Machine-learning estimates, not calculations

{"formula": "body-centered cubic Mo (100) on cubic CuI (100)", "xc": "ML-estimated r²SCAN+rVV10", "remark": "this method failed a lab check: work of separation", "separation work [J/m²]": 1.54}
{"formula": "Fm-3m ZrO2(110) on P-1 In4Sn3O12(001)", "xc": "ML-estimated r²SCAN+rVV10", "separation work [J/m²]": 1.78}
{"formula": "CsCl-type ErMg (100) on monoclinic TaSb2 (001)", "xc": "ML-estimated r²SCAN+rVV10", "separation work [J/m²]": 3.07}
{"formula": "cubic Laves phase LuIr2 (111) on cubic Ag2O (110)", "xc": "ML-estimated r²SCAN+rVV10", "remark": "this method failed a lab check: work of separation", "separation work [J/m²]": 4.16}
{"formula": "Cmc21 Si2N2O(010) on Pnma TlAgTe(001)", "xc": "ML-estimated r²SCAN+rVV10", "separation work [J/m²]": 1.05}
{"formula": "P42/mnm CoGa3(001) on Pm-3m NbIr3(100)", "xc": "ML-estimated r²SCAN+rVV10", "separation work [J/m²]": 4.79}
{"formula": "tetragonal Nb5Si3 (110) on half-Heusler TaRuSb (110)", "xc": "ML-estimated r²SCAN+rVV10", "remark": "this method failed a lab check: work of separation", "separation work [J/m²]": 3.33}
{"formula": "cubic ZrN (100) on cubic CuCl (110)", "xc": "ML-estimated r²SCAN+rVV10", "remark": "this method failed a lab check: work of separation", "separation work [J/m²]": 1.08}
{"formula": "I4/mmm TiAl3(001) on P6/mmm HfB2(11-20)", "xc": "ML-estimated r²SCAN+rVV10", "separation work [J/m²]": 4.19}
{"formula": "trigonal Mg3Sb2 (10-11) on stannite-type Cu2CdGeTe4 (001)", "xc": "ML-estimated r²SCAN+rVV10", "separation work [J/m²]": 0.6}
{"formula": "cubic LaPb3 (110) on hexagonal TaB2 (10-11)", "xc": "ML-estimated r²SCAN+rVV10", "separation work [J/m²]": 1.68}
{"formula": "Os (0001)/PdSi (011)", "xc": "ML-estimated r²SCAN+rVV10", "remark": "this method has passed no lab check, and failed one on pairs that react", "ideal work of separation (W_sep) [J/m²]": 3.75}
{"formula": "C2/m NbTe2(10-1) on R-3m Ti5Al2C3(0001)", "xc": "ML-estimated r²SCAN+rVV10", "separation work [J/m²]": 2.21}
{"formula": "Fm-3m YP(100) on I4/mcm Co2B(101)", "xc": "ML-estimated r²SCAN+rVV10", "separation work [J/m²]": 2.57}
{"formula": "P42/mnm IrO2(100) on P63/mmc Ta2AlC(0001)", "xc": "ML-estimated r²SCAN+rVV10", "separation work [J/m²]": 5.62}
{"formula": "hcp Er (10-10) on chalcopyrite CaGeN2 (110)", "xc": "ML-estimated r²SCAN+rVV10", "remark": "this method failed a lab check: work of separation", "separation work [J/m²]": 2.78}